Machine-learning estimates, not calculations

When cubic MgRh₂O₄ (110) with a monoclinic Nb₂Se₃ (101̄) overlayer is calculated with ML-estimated r2SCAN+rVV10 (remark: this method failed a lab check: work of separation), the work of separation W_sep is 1.4 J/m².
We ran ML-estimated r2SCAN+rVV10 on P3121 GaPO4(0001) on P41212 SiO2(101) and found that its work of separation W_sep is 2.8 J/m².